Machine-learning estimates for known or invented materials (not calculations).

ML-r2SCAN with HSE06 band edges predicts that WIr3 on CdSe(000-1) (remark: this method failed a lab check) has a φ$_{Bn}$ of 0.2 eV.
ML-r2SCAN with HSE06 band edges gives the c-BN(110)/barium monogermanide interface (remark: this method failed a lab check) a φ$_{Bn}$ of 1.5 eV.
ML-r2SCAN with HSE06 band edges predicts that the silicon(111)/scandium antimonide interface, with interfacial C (remark: this method failed a lab check) has a φ$_{Bn}$ of 0.3 eV.
ML-r2SCAN with HSE06 band edges gives the cadmium telluride (001)/ScPt interface (remark: this method failed a lab check) a φ$_{Bn}$ of 0.3 eV.